crystal  method  remark  Young's modulus [GPa]
amorphous Se-Te-As-Ge (25 at.% Te, 24 at.% As and 16 at.% Ge, balance Se)  ML-r²SCAN+rVV10  a learned potential made the glass  18
amorphous AlSiBaLaON (24.5 at.% Al, 10.2 at.% Si, 7.6 at.% Ba, 2.2 at.% La, 30.5 at.% O and 25 at.% N)  ML-r²SCAN+rVV10  a learned potential made the glass  118
amorphous AlYON (21 at.% Al, 21 at.% Y, 47.5 at.% O and 10.4 at.% N)  ML-r²SCAN+rVV10  a learned potential made the glass  125
amorphous Cr-P-Co (26 at.% P and 17 at.% Co, balance Cr)  ML-r2SCAN meta-GGA  a learned potential made the glass; the modulus is about 15% above a fully relaxed glass's  150
amorphous Ge5Se3S2  ML-r²SCAN+rVV10  a learned potential made the glass  32
amorphous Zr37La28Al23Ti12 oxide  ML-r²SCAN+rVV10  a learned potential made the glass  113
amorphous aluminum germanium oxide (Al0.76Ge0.24O1.62)  ML-r²SCAN+rVV10  a learned potential made the glass  142
amorphous SiLaON (36.5 at.% Si, 5.9 at.% La, 9.2 at.% O and 48.4 at.% N)  ML-r²SCAN+rVV10  a learned potential made the glass  187
amorphous Se-Te-In (19 at.% Te and 7 at.% In, balance Se)  ML-r²SCAN+rVV10  a learned potential made the glass  16
amorphous Cu-Ni-Co-B (23 at.% Ni, 17 at.% Co and 13 at.% B, balance Cu)  ML-r2SCAN meta-GGA  a learned potential made the glass; the modulus is about 15% above a fully relaxed glass's  110
amorphous Co69Si28Ti3  ML-r2SCAN meta-GGA  a learned potential made the glass; the modulus is about 15% above a fully relaxed glass's  182
amorphous Sn78In16Fe6 oxide  ML-r²SCAN+rVV10  a learned potential made the glass  125